Estimated by a model fitted to DFT

ML-predicted r²SCAN+rVV10 predicts that Ta₂Se(001) (P4/nmm) deposited on cadmium diphosphide (100) (Pna2₁) (remark: this method failed a lab check: work of separation) has a work of separation of 0.41 J/m². ML-predicted r²SCAN+rVV10 gives Re(0001) on Ti2N(111) (anti-rutile structure) (remark: this method has passed no lab check, and failed one on pairs that react) a work of separation of 3.95 J/m². ML-predicted r²SCAN+rVV10 gives potassium bismuthide (0001) (P6₃/mmc) deposited on manganese titanate (0001) (R-3) a work of separation of 0.97 J/m². ML-predicted r²SCAN+rVV10 predicts that bismuth vanadate (010) (C2/c) deposited on hafnium oxide (001) (P4₂/nmc) has a work of separation of 2.16 J/m². ML-predicted r²SCAN+rVV10 predicts that R-3m B13C2(01-15) on P63/mmc Tc(0001) has a work of separation of 4.4 J/m². ML-predicted r²SCAN+rVV10 gives samarium oxysulfide (0001) (P-3m1) deposited on germanium selenide (100) (Pnma) a work of separation of 0.51 J/m². ML-predicted r²SCAN+rVV10 gives MnPd(001) (P4/mmm) deposited on Co₂MnSi(110) (Fm-3m) a work of separation of 3.8 J/m². ML-predicted r²SCAN+rVV10 predicts that nickel subsulfide (01-12) (R32) deposited on phosphorus(010) (Cmce) (remark: this method failed a lab check: work of separation) has a work of separation of 2 J/m². ML-predicted r²SCAN+rVV10 predicts that CsCuO(110) (Cmcm) deposited on cadmium telluride (110) (F-43m) has a work of separation of 0.24 J/m². ML-predicted r²SCAN+rVV10 predicts that Pnma IrSi(010) on P21/m V2O5(001) (remark: this method failed a lab check: work of separation) has a work of separation of 1.66 J/m². ML-predicted r²SCAN+rVV10 predicts that a strontium(111)/C49-structured titanium disilicide (111) stack (remark: this method has passed no lab check, and failed one on pairs that react) has a work of separation of 1.73 J/m². ML-predicted r²SCAN+rVV10 gives Mo₅Ge₃(110) (I4/mcm) deposited on potassium hexachlorostannate (110) (Fm-3m) (remark: this method failed a lab check: work of separation) a work of separation of 1.45 J/m². ML-predicted r²SCAN+rVV10 predicts that indium(I) bromide (010) (Cmcm) deposited on titanium dioxide (100) (P4₂/mnm) has a work of separation of 0.33 J/m². ML-predicted r²SCAN+rVV10 predicts that niobium diselenide (0001) (P6₃/mmc) deposited on praseodymium oxytelluride (101) (I4/mmm) (remark: this method failed a lab check: work of separation) has a work of separation of 0.69 J/m². ML-predicted r²SCAN+rVV10 predicts that V₃Sb(110) (Pm-3n) deposited on PdGa(110) (P2₁3) has a work of separation of 4.91 J/m². ML-predicted r²SCAN+rVV10 predicts that tungsten disilicide (110) (I4/mmm) deposited on potassium sulfide (111) (Fm-3m) (remark: this method failed a lab check: work of separation) has a work of separation of 0.47 J/m². ML-predicted r²SCAN+rVV10 gives a rhodium(001)/zirconium monosilicide (210) stack (remark: this method has passed no lab check, and failed one on pairs that react) a work of separation of 5.04 J/m². ML-predicted r²SCAN+rVV10 gives LuMg(100) (Pm-3m) deposited on gold(111) (Fm-3m) a work of separation of 3.92 J/m². ML-predicted r²SCAN+rVV10 predicts that Pm-3m RuAl(100) on I-42d MgSiAs2(001) (remark: this method failed a lab check: work of separation) has a work of separation of 4.35 J/m². ML-predicted r²SCAN+rVV10 gives platinum(100) (Fm-3m) deposited on trititanium aluminide (0001) (P6₃/mmc) a work of separation of 6.23 J/m². ML-predicted r²SCAN+rVV10 gives Cmcm BaPd(010) on P21/c Ba2Bi2O5(100) (remark: this method failed a lab check: work of separation) a work of separation of 0.68 J/m². ML-predicted r²SCAN+rVV10 predicts that Pm-3m TmMg(100) on Pm-3m PbTiO3(100) (remark: this method failed a lab check: work of separation) has a work of separation of 3.02 J/m². ML-predicted r²SCAN+rVV10 gives hafnium oxide (110) (Fm-3m) deposited on barium chloride (001) (Pnma) a work of separation of 0.91 J/m². ML-predicted r²SCAN+rVV10 gives Pmmn RuB2(100) on Fm-3m Mg2Sn(111) (remark: this method failed a lab check: work of separation) a work of separation of 1.8 J/m².